Properties predicted by machine learning for real and hypothetical materials (not first-principles results):

ML-r2SCAN meta-GGA gives BeSiP$_2$ [Pca2$_1$] (remark: without LO-TO splitting) a top zone-centre optical mode of 603 cm⁻¹.

ML-r2SCAN meta-GGA gives KPaAs2 [R-3m] (remark: without LO-TO splitting) a top zone-centre optical mode of 199 cm⁻¹.

ML-r2SCAN meta-GGA gives YNi$_3$Pt$_2$ [P6/mmm] (remark: without LO-TO splitting) a top zone-centre optical mode of 289 cm⁻¹.

ML-r²SCANh gives TiGeSO6 [Cc] (remark: without LO-TO splitting) a top zone-centre optical mode of 1126 cm⁻¹.

ML-r2SCAN meta-GGA gives SrLiPO$_4$ [Cmcm] (remark: without LO-TO splitting) a top zone-centre optical mode of 1093 cm⁻¹.

ML-HSE06 hybrid DFT predicts that CdHo2O4 [Fd-3m] (remark: without LO-TO splitting) has a top zone-centre optical mode of 584 cm⁻¹.

ML-r²SCAN+U predicts that Li$_5$Sc$_7$Fe$_3$O$_{16}$ [Pm] (remark: without LO-TO splitting) has a top zone-centre optical mode of 678 cm⁻¹.

ML-r²SCAN+U gives LuGaCr$_2$O$_6$ [R3] (remark: without LO-TO splitting) a top zone-centre optical mode of 680 cm⁻¹.